Task: estimate the ML-HSE06+SOC result for InP/CdTe on GaAs(001) (remark: this method failed a lab check).
Answer: barrier height for electrons going from InP to CdTe 0.05 eV

Task: estimate the ML-HSE06+SOC result for the In0.375Ga0.625As0.8125Sb0.1875/In0.1875Al0.75Ga0.0625As heterojunction, strained to GaSb (001) (remark: this method failed a lab check).
Answer: barrier height for electrons going from In0.375Ga0.625As0.8125Sb0.1875 to In0.1875Al0.75Ga0.0625As 0.76 eV

Q: What does ML-HSE06+SOC give for GaSb/In0.375Al0.625As on InAs(001) (remark: this method failed a lab check)?
A: The barrier height for electrons going from GaSb to In0.375Al0.625As is -0.18 eV.

Q: What does ML-HSE06+SOC give for the In0.375Al0.4375Ga0.1875As/In0.625Al0.3125Ga0.0625As0.8125Sb0.1875 heterojunction, strained to InP (001) (remark: this method failed a lab check)?
A: The barrier height for electrons going from In0.375Al0.4375Ga0.1875As to In0.625Al0.3125Ga0.0625As0.8125Sb0.1875 is -0.16 eV.

Q: What does ML-HSE06+SOC give for Al0.9375Ga0.0625As/Al0.0625Ga0.9375As0.75Sb0.25 on InP(001) (remark: this method failed a lab check)?
A: The barrier height for electrons going from Al0.9375Ga0.0625As to Al0.0625Ga0.9375As0.75Sb0.25 is -0.27 eV.

Task: estimate the ML-HSE06+SOC result for Zn0.875Cd0.125Se/Zn0.3125Cd0.5625Mg0.125S on Zn0.875Cd0.125Se(001) (remark: this method failed a lab check).
Answer: barrier height for electrons going from Zn0.875Cd0.125Se to Zn0.3125Cd0.5625Mg0.125S -0.24 eV

Q: What does ML-HSE06+SOC give for the InAlAs (6.25% In)/In0.3125Al0.6875As0.625P0.375 heterojunction, strained to GaAs0.9375Sb0.0625 (001) (remark: this method failed a lab check)?
A: The barrier height for electrons going from In0.0625Al0.9375As to In0.3125Al0.6875As0.625P0.375 is 0.03 eV.

Task: estimate the ML-HSE06+SOC result for the InGaAs (37.5% In)/In0.125Ga0.875As0.875Sb0.125 heterojunction, strained to In0.5Ga0.5P (001) (remark: this method failed a lab check).
Answer: barrier height for electrons going from In0.375Ga0.625As to In0.125Ga0.875As0.875Sb0.125 0.18 eV